Estimated by a model fitted to DFT

ML-estimated HSE run on anatase TiO2, Al_Ti–C_i (remark: shallow levels aren't counted) finished: (0/1−) CTL above the VBM = 3.65 eV
ML-predicted HSE run on baddeleyite-type HfO2, Be_Hf–Ta_Hf (remark: shallow levels aren't counted) finished: (2+/1+) CTL above the VBM = 0.51 eV
ML-predicted HSE run on alpha-quartz SiO2 (P3221), F_O–K_i finished: complex binding energy (F_O′ + K_i^• → (F_O-K_i)^×, positive = bound) = 1.78 eV
ML-estimated HSE run on MgO (Fm-3m), complex formed by a substitutional B impurity at the Mg site and a vanadium interstitial finished: complex binding energy (B_Mg^• + vanadium_i^••• → (B_Mg-vanadium_i)^••••, positive = bound) = 0.44 eV